Formula & Theory & Remark & Result \\
\hline
junction between In$_{0.6875}$Al$_{0.1875}$Ga$_{0.125}$As and In$_{0.25}$Al$_{0.75}$As$_{0.625}$Sb$_{0.375}$, strained to In$_{0.25}$Ga$_{0.75}$As (110) & ML-HSE06 with spin–orbit coupling & this method failed a lab check & CBM of In$_{0.25}$Al$_{0.75}$As$_{0.625}$Sb$_{0.375}$ relative to In$_{0.6875}$Al$_{0.1875}$Ga$_{0.125}$As 0.49 eV \\
junction between AlP$_{0.375}$As$_{0.625}$ and AlP$_{0.125}$As$_{0.875}$, strained to AlAs$_{0.1875}$P$_{0.8125}$ (001) & ML-HSE06 with spin–orbit coupling & this method failed a lab check & CBM of AlAs$_{0.875}$P$_{0.125}$ relative to AlAs$_{0.625}$P$_{0.375}$ 0.03 eV \\
junction between InAs and CdSe, strained to CdS$_{0.125}$Se$_{0.875}$ (001) & ML-HSE06 with spin–orbit coupling & this method failed a lab check & CBM of CdSe relative to InAs 0.26 eV \\
junction between GaP$_{0.75}$As$_{0.25}$ and GaSb$_{0.0625}$As$_{0.9375}$, strained to GaAs (001) & ML-HSE06 with spin–orbit coupling & this method failed a lab check & CBM of GaAs$_{0.9375}$Sb$_{0.0625}$ relative to GaAs$_{0.25}$P$_{0.75}$ -0.19 eV \\
junction between In$_{0.5625}$Al$_{0.4375}$As$_{0.625}$P$_{0.375}$ and GaSb, strained to In$_{0.875}$Al$_{0.125}$As (001) & ML-HSE06 with spin–orbit coupling & this method failed a lab check & CBM of GaSb relative to In$_{0.5625}$Al$_{0.4375}$As$_{0.625}$P$_{0.375}$ 0.30 eV \\
GaAs0.875P0.125/Cd0.0625Mg0.9375Se on InP(001) & ML-HSE06 with spin–orbit coupling & this method failed a lab check & CBM of Cd$_{0.0625}$Mg$_{0.9375}$Se relative to GaAs$_{0.875}$P$_{0.125}$ 0.62 eV \\
junction between InAs and CdSe, strained to AlAs$_{0.6875}$Sb$_{0.3125}$ (001) & ML-HSE06 with spin–orbit coupling & this method failed a lab check & CBM of CdSe relative to InAs 0.12 eV \\
junction between Ga$_{0.875}$In$_{0.125}$As and In$_{0.0625}$Al$_{0.875}$Ga$_{0.0625}$As, strained to GaAs (001) & ML-HSE06 with spin–orbit coupling & this method failed a lab check & CBM of In$_{0.0625}$Al$_{0.875}$Ga$_{0.0625}$As relative to In$_{0.125}$Ga$_{0.875}$As 0.31 eV \\
junction between GaSb and Ga$_{0.0625}$Al$_{0.9375}$Sb, strained to GaSb (110) & ML-HSE06 with spin–orbit coupling & this method failed a lab check & CBM of Al$_{0.9375}$Ga$_{0.0625}$Sb relative to GaSb 0.42 eV \\
Si0.53125Ge0.46875/Al0.25Ga0.75As0.4375P0.5Sb0.0625 on Si0.25Ge0.75(001) & ML-HSE06 with spin–orbit coupling & this method failed a lab check & CBM of Al$_{0.25}$Ga$_{0.75}$As$_{0.4375}$P$_{0.5}$Sb$_{0.0625}$ relative to Si$_{0.53125}$Ge$_{0.46875}$ 0.39 eV \\
junction between Ge$_{0.65625}$Si$_{0.34375}$ and GaSb$_{0.25}$As$_{0.75}$, strained to Si$_{0.25}$Ge$_{0.75}$ (001) & ML-HSE06 with spin–orbit coupling & this method failed a lab check & CBM of GaAs$_{0.75}$Sb$_{0.25}$ relative to Si$_{0.34375}$Ge$_{0.65625}$ 0.08 eV \\
junction between Ga$_{0.75}$In$_{0.25}$Sb and In$_{0.125}$Al$_{0.625}$Ga$_{0.25}$As$_{0.4375}$Sb$_{0.5625}$, strained to GaSb (001) & ML-HSE06 with spin–orbit coupling & this method failed a lab check & CBM of In$_{0.125}$Al$_{0.625}$Ga$_{0.25}$As$_{0.4375}$Sb$_{0.5625}$ relative to In$_{0.25}$Ga$_{0.75}$Sb 0.28 eV \\